Estimates for ideal, clean interfaces

formula	theory	separation work [J/m^2]
Pt$_{2}$Si (101) on a PtSi (100) substrate	ML-estimated r2SCAN+rVV10	2.63
Fm-3m Ag(110) on Pnma PdSi(111)	ML-estimated r2SCAN+rVV10	2.15
Ba$_{4}$As$_{2}$O (001) on a GeAsSe (001) substrate	ML-estimated r2SCAN+rVV10	0.56
Y$_{2}$BiO$_{2}$ (103) on a HoHg (100) substrate	ML-estimated r2SCAN+rVV10	1.96